Machine-learning estimates, not calculations

* baddeleyite-type HfO<sub>2</sub>, Ta<sub>Hf</sub>-Li<sub>i</sub> associate: estimated HSE06 binding energy of the complex for Ta<sub>Hf</sub><sup>0</sup> + Li<sub>i</sub><sup>+</sup> -> (Ta<sub>Hf</sub>–Li<sub>i</sub>)<sup>+</sup> (> 0 is attractive) 0.18 eV
* hexagonal SiC (space group #186), diffusion of the O<sub>Si</sub>-V<sub>Si</sub> complex, 4H, 1- charge state: ML-predicted r2SCAN migration barrier 6.55 eV
* AlN, Ca<sub>Al</sub>-P<sub>Al</sub> associate: surrogate HSE06 (remark: shallow levels aren't counted) transition level ε(+/−) measured from the VBM 4.39 eV
* GaN, O<sub>N</sub>-Te<sub>N</sub> associate: ML-predicted HSE06 binding energy of the complex for O<sub>N</sub><sup>+</sup> + Te<sub>N</sub><sup>+</sup> -> (O<sub>N</sub>–Te<sub>N</sub>)<sup>2+</sup> (> 0 is attractive) -0.26 eV